Estimated by a model fitted to DFT

sapphire (Al2O3), Mg on Al's site next to S on O's site; ML-HSE06; reaction energy gain for Mg_Al(-1) + S_O(+1) → Mg_Al–S_O(0): 0.78 eV
germanium, S in place of one Ge atom next to a C_i interstitial; estimated HSE06; binding energy at E_F = mid-gap: 2.07 eV
AlN, Mn_i, q = +2, wurtzite; surrogate r2SCAN; migration energy: 1.97 eV
zinc-blende InP, one Be atom in place of a host In atom and an interstitial Ni atom on neighbouring sites; surrogate HSE06; energy gain upon Be_In(-1) + Ni_i(+1) → Be_In–Ni_i(0): 0.64 eV
zircon (ZrSiO4), Cl_i defect as a nearest neighbour of a vacant Si site; ML-predicted HSE06; charge-neutral pair binding energy: 4.61 eV
bixbyite In2O3 in Ia-3, complex formed by I at the O position and vanadium in an interstitial position; ML-predicted DFT-HSE06; binding energy Eb (I_O• + vanadium_i••• -> (I_O-vanadium_i)••••, energy cost of separating the pair): -1.01 eV
monoclinic HfO2 in P21/c, first-neighbour pair formed by substitutional P on the O site and Sr occupying one Hf site; ML-predicted HSE06; fixed-charge binding energy (q = -1): 1.18 eV
wurtzite ZnO, Al on Zn's site next to interstitial Cr; ML-estimated HSE06 (remark: shallow levels aren't counted); +3/+2 charge-state transition energy above the VBM: 0.96 eV